Estimated by a model fitted to DFT

surrogate HSE06 gives the 1NN complex of one O atom in an interstitial position with the Ga monovacancy in β-Ga2O3 (space group C2/m) a binding energy (positive if they attract) (v_Ga(-2) + O_i(0) → v_Ga–O_i(-2)) of 1.55 eV.